Surrogate-model predictions

When a film of Rh(001) on YPO₄(100) (zircon structure) is calculated with estimated r²SCAN+rVV10 (remark: this method failed a lab check: a work of adhesion's change between two substrates), the ideal work of separation (W_sep) is 1 J m-2. We ran estimated r²SCAN+rVV10 on the monoclinic HfZrO₄(102̄) [ferroelectric hafnia (210)]/SnSe(100) (Pnma) interface and found that its separation work is 0.67 J m-2.